README: all listed values are machine-learned estimates of what the stated method would give and should not be cited as calculations or measurements. Some random noise has been added.

This section concerns the Al interstitial bound to the dopant-decorated vacancy SiV in germanium, whose incremental binding energy (separate cluster and interstitial minus the combined complex, all neutral) in ML-estimated HSE06 is 6.01 eV.
ML-estimated r2SCAN predicts the relaxed separation work (lower of the values for leaving the impurity on the film or on the substrate) for an overlayer of Al3Sc(111) on C49-type TiSi2(001) with a sheet density of 4.2e14 Mg atoms per cm² at the buried interface (remark: not checked against measurements) to be 1.5 J/m².
Note on substitutional S on the Ge site in the interfacial region of CaSi/Ge(110) (remark: an idealized interface): segregation energy (dopant energy at the best interface site minus that inside the semiconductor) with ML-estimated r2SCAN is -2.27 eV.
For a pair of adjacent defects in zinc-blende GaSb comprising the Na interstitial and C substituting for Sb, the binding energy (separated minus paired, all defects neutral) expected from ML-estimated HSE06 is 0.58 eV.
System: substitutional Cu on the Si site directly beside Cu substituting for Si in SiGe, ordered as zinc blende (the real alloy is random); functional: ML-estimated HSE06; association energy (energy released on pairing, with all species neutral): about 0.6 eV.
The binding energy (separated minus paired, all defects neutral) that ML-estimated HSE06 assigns to H at a site normally held by O immediately neighbouring the C-on-O substitution in polar orthorhombic HfO2 is 0.09 eV.
If ML-estimated HSE06 is used for the 1NN complex of the Mg-on-Si substitution with C occupying one Si site in SiGe, ordered as zinc blende (the real alloy is random) (remark: all defects neutral), the resulting pair binding energy is about 0.13 eV.
The predicted interstitial detachment energy (cost of moving the added interstitial far from the cluster, all species neutral) for a monovacancy with three Zn substituted in its first shell in germanium with one Na atom in an interstitial position attached, using ML-estimated HSE06, is about 2.29 eV.
This section concerns Zr at a site normally held by Ge with a single O atom replacing Si as its nearest neighbour in SiGe, whose neutral-state binding energy in ML-estimated HSE06 is 3.50 eV.
At the ML-estimated HSE06 level, the pair binding energy (energy of the isolated neutral defects minus that of the neutral pair) for interstitial Zn immediately neighbouring a single Zr interstitial in monoclinic ZrO2 is about -0.7 eV.
This section concerns Bi substituting for As and a single Hf interstitial side by side in BAs, whose pairing energy (isolated neutral defects minus neutral pair, positive if bound) in ML-estimated HSE06 is about 0.4 eV.
Method: ML-estimated r2SCAN; property: segregation energy (minimum dopant energy over interface sites minus its energy within the semiconductor); structure: a single Sb atom replacing Si at an interface site in the NiZn (relaxed from COD 1538139)/Si(001) stack (remark: an idealized interface); value: -1.0 eV.
Modelling Se occupying one Si site at the Si(001) face beneath a layer of amorphous TiO2 (remark: an idealized interface; a learned potential made the glass) with ML-estimated r2SCAN, one finds that the minimum segregation energy (interface minus semiconductor interior, at the most favourable site) is about -0.9 eV.
